ML estimates for possibly hypothetical materials.

compound & symmetry & case & theory & remark & result \\
\hline
BaYZn$_2$Ge$_2$ & P-3m1, #164 & - & ML-r²SCAN & - & bulk modulus 62 GPa \\
ramanite-(Cs) (CsB$_5$O$_6$(OH)$_4$·2H$_2$O) & - & - & ML-r²SCAN & without LO-TO splitting & highest zone-center phonon 3572 cm-1 \\
film of V(100) (Im-3m) on InGaAs$_2$(100) (P-4m2) [zincblende (110)] & - & - & ML-r2SCAN+rVV10 with HSE06 band edges & this method failed a lab check & electron barrier 0.02 eV \\
La$_x$Y$_{1-x}$GaO$_3$ (x = 0.5)/SrSnO$_3$, strained to BiInO$_3$ (001) & - & - & an ML model of a dielectric-dependent hybrid + spin-orbit coupling & this method failed a lab check & hole barrier from the first layer into the second 0.57 eV \\
RbVO(P$_2$O$_7$) & P2$_1$/c, #14 & Ti replacing vanadium & ML-r2SCAN with HSE06 band edges & further charges may be stable & transition level above valence band (0/-1) 1.71 eV \\
cubic ZrW$_2$O$_8$ & P2$_1$3, #198 & Cl replacing O, defect formation energy minimized over growth conditions & ML-r2SCAN with HSE06 band edges & further charges may be stable & formation energy with Fermi level in mid gap -0.09 eV \\
amorphous In0.8Ti0.2O1.6 on GaN & - & - & ML-r2SCAN with hybrid band edges & a learned potential made the glass; this method failed a lab check & electron barrier -1.02 eV \\
TaSnO$_4$ & C2, #5 & - & ML-HSE & - & estimated band gap 3.15 eV \\